Approximate values from a learned model for materials that may not exist (not simulated directly):

## monoclinic Sn₂Be₂AsP₃ (C2, no. 5), Nb_{Sn} defect
an ML model of the study of a defect (r2SCAN, against HSE06's band edges) results
remark: further charges may be stable
E_form (mid-gap Fermi level, growth conditions favoring the defect): 2.4 eV

## YBr3 (R-3), (0001) surface, from the bulk band edges
ML-DFT-HSE06 results
ionization potential (IP): 8.1 eV

## monoclinic MoO₂(HTeO₄)·H₂O (P2₁/m, no. 11)
ML-r2SCAN+rVV10 results
effective mass of electrons: 4 m₀

## Pd3SAs2 (P6/mmm)
ML-DFT-r2SCAN results
estimated E_gap: 0.0 eV

## Al₀.₉₃₇₅In₀.₀₆₂₅N/In₀.₂₅Al₀.₃₇₅Ga₀.₃₇₅N heterostructure, (0001) orientation, at the in-plane lattice constant of In₀.₃₁₂₅Al₀.₆₈₇₅N
ML-HSE06 + SOC results
remark: this method failed a lab check
CBO (In₀.₂₅Al₀.₃₇₅Ga₀.₃₇₅N relative to In₀.₀₆₂₅Al₀.₉₃₇₅N): -1.1 eV

## triclinic Sn₇PO₁₅F (P1, no. 1)
ML-DFT-HSE06 results
formation energy per atom: -1.7 eV per atom

## R-3m PdCoO2(01-12) on I4/mmm Ca4Bi2O(001)
ML-r2SCAN+rVV10 with HSE06 band edges results
remark: this method failed a lab check
Schottky barrier Φn: 1.1 eV

## tetragonal GaIrNiSc (I-4m2, no. 119)
ML-DFT-r2SCAN results
formation energy per atom: -0.7 eV per atom

## Y₅Si₃ contact to c-BN(110)
ML-DFT-r2SCAN results
interfacial energy: 2.7 J/m²

## triclinic Ga₂₁In₃Al₈Sc₂₄ (P1, no. 1)
ML-DFT-r2SCAN results
plasma energy: 1.9 eV

## cubic CuCl(100) with a hexagonal ScTe(10-11) overlayer, lattice match 2
ML-r2SCAN+rVV10 results
remark: this method failed a lab check
W_sep: 1.6 J/m²

## Si7C (P-43m), Si migration by the vacancy mechanism, path: the easiest
ML-r2SCAN on a learned potential's paths results
diffusion barrier: 0.8 eV

## Pd6GeSi2 (P-62m)
ML-DFT-r2SCAN results
estimated E_gap: 0.0 eV

## tetragonal B₂Mg (I4/mmm, no. 139)
ML-DFT-r2SCAN results
mean linear CTE at 300 K: 8 ppm/°C

## cubic SnPtU (F-43m, no. 216)
ML-DFT-r2SCAN results
formation energy per atom: -0.8 eV per atom

## hexagonal Zn₃Mo₃Ra (P6₃/m, no. 176), (10-10) face
ML-r2SCAN+rVV10 results
γ_surf: 0.9 J/m²

## orthorhombic Cd₃SeTe₂ (Fdd2, no. 43), V_{Cd} defect, under the most favorable growth conditions for the defect
ML-r2SCAN+rVV10 with HSE06 band edges results
remark: further charges may be stable
ΔHf (EF = E_VBM + Eg/2): 1.4 eV

## monoclinic V₂GaSc₂O₈ (C2/m, no. 12)
ML-r2SCAN+U results
shear modulus of elasticity: 71 GPa

## Pd4SbTe (Cmc21)
ML-DFT-r2SCAN results
bulk modulus K: 118 GPa

## Ni(111) on Pt2Si(101) (ThH2 structure)
ML-r2SCAN+rVV10 results
remark: this method failed a lab check
W_sep: 3.2 J/m²

## Rh(001)/LaPO₄(001) (monazite structure)
ML-r2SCAN+rVV10 results
remark: this method failed a lab check
W_sep: 1.1 J/m²

## triclinic C₁₆F₁₀CdN₄O₂ (P-1, no. 2)
ML-r2SCAN+rVV10 results
hole effective mass mh*: 7 m₀

## orthorhombic BaTiO₃(100)/rock-salt NiO(100) heterojunction
ML-r2SCAN+rVV10 with HSE06 band edges results
VBO (BaTiO₃ relative to NiO): -1.1 eV

## orthorhombic Hf₂Mg₃Br₈ (Cmce, no. 64), at T = 300 K
ML-r2SCAN+U results
isotope-pure lattice thermal conductivity (LTC): 1.3 W/m·K

## a-Ge₂₃S₃₀Sb₄₇
ML-DFT-HSE06 results
remark: a learned potential made the glass
estimated Eg (without band tails): 1.4 eV

## hexagonal aluminium monosulfide (P6₃/mmc, no. 194), As_{S} defect
ML-DFT-HSE06 results
remark: further charges may be stable
ε(0/-1) − Ev: 0.8 eV

## orthorhombic Pd₉Zn₃Al₇Mg₇Y₂ (Pmm2, no. 25)
ML-DFT-r2SCAN results
estimated E_gap: 0.0 eV

## amorphous Ta-doped SiO2 (9 cation % Ta)
ML-r2SCAN+rVV10 results
remark: a learned potential made the glass
mass density (ρ): 2.7 g/cm^3

## cubic Cd₈O₇Te (Fm-3m, no. 225)
ML-DFT-r2SCAN results
shear modulus of elasticity: 38 GPa

## cubic HfRh (Fm-3m, no. 225)
ML-r2SCAN+rVV10 results
formation energy per atom: -0.9 eV per atom

## 1L WSi₂N₄ on a Td-WTe₂ electrode
ML-r2SCAN+rVV10 results
ideal work of separation (unrelaxed): 0.3 J/m²

## KNb₀.₅Ta₀.₅O₃/PbSnO₃ heterostructure, (001) orientation, at the in-plane lattice constant of LaScO₃
an ML model of a dielectric-dependent hybrid + SOC results
remark: this method failed a lab check
CBO (PbSnO₃ relative to KTa₀.₅Nb₀.₅O₃): 0.3 eV